Estimated by a model fitted to DFT

estimated HSE06 run on rutile SnO2 [P4_2/mnm], nearest-neighbor Mg_{Sn}–F_{O} pair (remark: shallow levels aren't counted) finished: transition level ε(−1/0) measured from the VBM = 0.9 eV